Output of a DFT surrogate for known or invented materials.

We ran ML-r2SCAN+D3 on amorphous Ge38Sb9S53 (remark: a learned potential made the glass) and found that its predicted Eg excluding tail states is 1.74 eV. We ran ML-r2SCAN+D3 on a-Se21Ge15Si9S55 (remark: a learned potential made the glass) and found that its predicted Eg excluding tail states is 2.26 eV. When amorphous 40.2La2O3–48.5SiO2–11.4Al2O3 (mol%) is calculated with ML-r2SCAN (remark: a learned potential made the glass), the predicted gap with tail states is 4.42 eV. We ran ML-HSE06 on a-Si0.52Ta0.48O1.313N0.618 (remark: a learned potential made the glass) and found that its predicted gap with tail states is 3.30 eV. We ran ML-HSE06 on amorphous Ga21S79 (remark: a learned potential made the glass) and found that its predicted Eg excluding tail states is 2.35 eV. When amorphous 64.5Al2O3–12.7Y2O3–18.2TiO2–4.5Ta2O5 (mol%) is calculated with ML-r2SCAN (remark: a learned potential made the glass), the predicted gap with tail states is 3.41 eV. We ran ML-HSE06 on a-Sb36As29S35 (remark: a learned potential made the glass) and found that its predicted Eg excluding tail states is 1.73 eV. When a-Ge32Sb34Te26Se8 is calculated with ML-HSE06 (remark: a learned potential made the glass), the predicted Eg excluding tail states is 1.23 eV. We ran ML-HSE06 on a-Ge33As9S58 (remark: a learned potential made the glass) and found that its predicted Eg excluding tail states is 2.61 eV. We ran ML-HSE06 on amorphous As52La45Zr3 oxide (remark: a learned potential made the glass) and found that its predicted gap with tail states is 4.98 eV. We ran ML-HSE06 on a-Si0.56Ti0.32Ta0.12O1.498N0.375 (remark: a learned potential made the glass) and found that its predicted gap with tail states is 3.28 eV. We ran ML-HSE06 on amorphous Si50Ta50 oxynitride with 24% N (remark: a learned potential made the glass) and found that its predicted gap with tail states is 3.47 eV. When amorphous Ge49Mg33Sc18 oxynitride with 32% N is calculated with ML-HSE06 (remark: a learned potential made the glass), the predicted gap with tail states is 3.74 eV. When amorphous Sb89Ta11 oxide is calculated with ML-HSE06 (remark: a learned potential made the glass), the predicted gap with tail states is 3.54 eV. We ran ML-HSE06 on a-As51S39Se10 (remark: a learned potential made the glass) and found that its predicted Eg excluding tail states is 2.34 eV. We ran ML-r2SCAN+D3 on amorphous Ge18Ga13As12Se57 (remark: a learned potential made the glass) and found that its predicted Eg excluding tail states is 1.68 eV.